Machine-learning estimates (not calculations):

ML-RPBE gives SnNa2La2SiO(100) (space group C2/m) a N adsorption energy (RPBE) of -0.13 eV. ML-r2SCAN+rVV10 predicts that Ca5TeSe4 (space group I4/m) (remark: without LO-TO splitting) has a highest-frequency Γ mode without LO–TO splitting of 231 cm-1.